Surrogate-model predictions

We ran surrogate HSE06 on the nearest-neighbour configuration of one Mn atom in an interstitial position and interstitial Na in wurtzite ZnO and found that its pair binding energy (Mn_i(+2) + Na_i(+1) → Mn_i–Na_i(+3)) is -0.77 eV.
When the Lu-on-Zn substitution as a nearest neighbour of Mn at an interstitial site in zinc-blende ZnS is calculated with estimated HSE06, the binding energy (positive if they attract) (Lu_Zn(+1) + Mn_i(0) → Lu_Zn–Mn_i(+1)) is 0.37 eV.
When a nearest-neighbor pair of an extra, interstitial copper atom and lanthanum substituting for beryllium in wurtzite BeO is calculated with ML-predicted HSE06, the binding energy (positive if they attract) (between neutral defects) is 3.13 eV.
When the nearest-neighbour pair of a single Nb atom replacing Ga and an empty Ga lattice site in zinc-blende GaAs is calculated with ML-HSE06, the binding energy (positive if they attract) (between neutral defects) is 1.7 eV.
We ran ML-predicted HSE06 on substitutional Si on the N site adjacent to S occupying one N site in wurtzite GaN (P63mc) and found that its binding energy (positive if they attract) (Fermi level at the valence band's top) is -0.82 eV.
We ran surrogate HSE06 on a copper atom at an interstitial site beside a sulfur atom occupying a silicon site in silicon and found that its pair binding energy at total charge +1 is 0.94 eV.
We ran ML-HSE06 on one Sb atom in place of a host Ge atom as a nearest neighbour of substitutional Sr on the Ge site in rutile GeO2 and found that its binding energy (positive if they attract) (between neutral defects) is 3.18 eV.
When the Cd_Al-P_N pair in wurtzite AlN is calculated with surrogate HSE06, the binding energy (positive if they attract) (Cd_Al(0) + P_N(0) → Cd_Al–P_N(0)) is 1.1 eV.
When In on B's site next to interstitial F in cubic BN is calculated with surrogate HSE06, the binding energy (positive if they attract) (In_B(0) + F_i(+1) → In_B–F_i(+1)) is 0.76 eV.
When the Be interstitial as a nearest neighbour of Ga occupying one La site in rhombohedral LaAlO3 is calculated with ML-predicted HSE06, the complex binding energy for total charge +2 is 0.98 eV.
When a missing O atom beside C at a Ga site in beta-Ga2O3 (C2/m) is calculated with ML-estimated HSE06, the charge-conserving binding energy for C_Ga(+1) + v_O(+2) → C_Ga–v_O(+3) is 0.85 eV.
We ran ML-estimated HSE06 on a nearest-neighbor pair of a Zn atom occupying a Si site and Li at a Si site in alpha-quartz SiO2 and found that its association energy for Li_Si(-2) + Zn_Si(-2) → Li_Si–Zn_Si(-4) is -1.75 eV.